tetragonal Cu6Zn9Te2 in P-4m2, #115 by ML-r²SCAN+rVV10 -> estimated energy gap 0.00 eV
triclinic KCa3LuCr2WO14 in P-1, #2 by ML-r²SCAN+U, with HSE06's ε∞ -> static relative permittivity 9.7
TiN (100)/GaTe monolayer junction by ML-r²SCAN+rVV10 -> unrelaxed work of separation W_sep 0.53 J/m2
orthorhombic SrEuAl3O7(1 1 1) surface in Cmm2, #35 by ML-DFT-r2SCAN -> ionization potential (IP) 5.29 eV
triclinic KCu7S4 in P1, #1, at 300 K by ML-DFT-r2SCAN -> isotopically pure lattice thermal conductivity 0.61 W/mK
Fm-3m Al(111) on Pnma CaMnO3(100) by ML-r²SCAN+rVV10 with HSE06 band edges (remark: this method failed a lab check) -> n-type Schottky barrier -0.16 eV
tetragonal Fr2PoBr4Cl2 in I4/mmm, #139 by ML-DFT-HSE06 -> estimated energy gap 3.32 eV
SrSc2O4 in Pnma, (101) surface by ML-DFT-r2SCAN -> ionization potential (IP) 5.24 eV
orthorhombic AcRu5B3 in Amm2, #38 by ML-DFT-r2SCAN -> estimated energy gap 0.00 eV
Eu2NbAsO3 in P4/mmm by ML-DFT-HSE06 -> estimated energy gap 0.00 eV
amorphous silicon hafnium boron oxynitride (Si0.81Hf0.13B0.06O1.36N0.406) by ML-DFT-r2SCAN (remark: a learned potential made the glass) -> static k value 5.93
rhombohedral HfMoN2 in R-3m, #166, neutral N vacancy, N-rich by ML-DFT-r2SCAN -> defect formation energy 1.29 eV